# Predictions of a model fitted to DFT for materials that may not exist

ML-DFT-r2SCAN gives Ca4La6Zn3P9Ir8 [P-4m2] an elastic constant (C13) of 79 GPa. ML-DFT-r2SCAN predicts that monoclinic Ti₅Ta₂Nb₅ [C2/m] has an elastic constant (C13) of 118 GPa.